{"formula": "PbO(001)–Sb(0001) interface", "xc": "ML-r²SCAN+rVV10 with HSE06 band edges", "electron barrier height [eV]": 1.26}
{"formula": "LaSi/AlP(001) stack", "xc": "ML-DFT-r2SCAN", "interfacial energy per unit area (γ_int) [J/m²]": -0.13}
{"formula": "Ga0.5In0.5As–Al0.25In0.75As heterointerface on In0.625Al0.375As(001)", "xc": "ML-HSE06+SOC", "remark": "this method failed a lab check", "conduction band lineup (In0.75Al0.25As measured from In0.5Ga0.5As) [eV]": 0.18}
{"formula": "nickel(II) bromate", "sg": "P21, monoclinic", "xc": "ML-DFT-HSE06", "estimated VBM–CBM gap [eV]": 4.78}
{"formula": "V6FeSb3O24", "sg": "R3, rhombohedral", "case": "Fe_Sb", "xc": "ML-r²SCAN with HSE06 band edges", "remark": "further charges may be stable", "transition level ε(+1/0) measured from the VBM [eV]": 0.90}
{"formula": "β-Al0.75In0.5Ga0.75O3–β-Ga1.25Al0.75O3 heterointerface on β-Al0.5Ga1.5O3(010)", "xc": "an ML model of a dielectric-dependent hybrid+SOC", "remark": "this method failed a lab check", "valence band lineup (β-Al0.75In0.5Ga0.75O3 measured from β-Al0.75Ga1.25O3) [eV]": 0.07}
{"formula": "ordered ZnSe0.25S0.75", "sg": "R3m, rhombohedral", "case": "Ni_Zn", "xc": "ML-DFT-HSE06", "remark": "further charges may be stable", "transition level ε(0/-1) measured from the VBM [eV]": 1.93}
{"formula": "Co(0001) on TeO2(101) (paratellurite structure)", "xc": "ML-r²SCAN+rVV10", "remark": "this method failed a lab check", "interfacial cleavage energy [J/m²]": 1.19}
{"formula": "Ga0.5625In0.4375As–In0.1875Al0.8125As0.75Sb0.25 heterointerface on InP(110)", "xc": "ML-HSE06+SOC", "remark": "this method failed a lab check", "conduction band lineup (In0.1875Al0.8125As0.75Sb0.25 measured from In0.4375Ga0.5625As) [eV]": 0.93}
{"formula": "zinc diphosphide", "sg": "P43212, tetragonal", "case": "Co_P, growth conditions giving the lowest defect formation energy", "xc": "ML-r²SCAN with HSE06 band edges", "remark": "further charges may be stable", "formation energy with the Fermi level at midgap [eV]": 2.74}
{"formula": "GaP/Si0.59375Ge0.3125Sn0.09375 on GaP(001)", "xc": "ML-HSE06+SOC", "remark": "this method failed a lab check", "valence band lineup (GaP measured from Si0.59375Ge0.3125Sn0.09375) [eV]": -0.89}
{"formula": "NiZrHfAs (10-3)", "sg": "P21/m, monoclinic", "xc": "an ML model of the study of adsorption in HSE06 (starting from r²SCAN's structures)", "HSE06-calculated hydrogen adsorption energy ΔE_H [eV]": -1.15}
{"formula": "La2Te (411)", "sg": "I4/mmm, tetragonal", "xc": "ML-DFT-r2SCAN", "E_surf [J/m²]": 0.76}
{"formula": "C18H24N6NiS4", "sg": "C2, monoclinic", "xc": "ML-DFT-r2SCAN", "mh* [m0]": 12.2}
{"formula": "ZnAgPS4", "sg": "Pna21, orthorhombic", "case": "F_S", "xc": "ML-DFT-HSE06", "remark": "further charges may be stable", "transition level ε(+1/0) measured from the VBM [eV]": 1.61}
{"formula": "Al0.5625Ga0.4375As0.1875Sb0.8125–HgTe heterointerface on GaSb(001)", "xc": "ML-HSE06+SOC", "remark": "this method failed a lab check", "conduction band lineup (HgTe measured from Al0.5625Ga0.4375As0.1875Sb0.8125) [eV]": -1.00}